Learned estimates of DFT results.

When a-B23Fe49Y23Zr5 is calculated with ML-r²SCAN (remark: a learned potential made the glass), the formation energy is 0.00 eV/atom.
When a (011)-oriented orthorhombic Ca2GaF7 surface (Pnma, orthorhombic) (from the bulk band edges) is calculated with ML-r²SCAN, the ionization energy is 9.10 eV.
We ran ML-RPBE on the (20-21) surface of CrW3S8 (P-6m2) and found that its adsorption energy of H by RPBE is -0.69 eV.
When the (01-15) surface of Hf2AlS2 (R-3m) is calculated with ML-r²SCAN+rVV10, the work function is 4.03 eV.
We ran ML-HSE on BiSbAs (Pmn21) and found that its predicted band gap is 0.00 eV.
When amorphous As11Se89 is calculated with ML-r²SCAN+rVV10 (remark: a learned potential made the glass), the density is 4.23 g/cm³.
When tetragonal Sc8Ga15Fe5B8Ir4 (I4/mmm, tetragonal) is calculated with ML-r²SCAN, the plasma frequency is 1.80 eV.
When a-Ta54W46 is calculated with ML-r²SCAN (remark: a learned potential made the glass; the modulus is about 15% above a fully relaxed glass's), the Young's modulus is 175 GPa.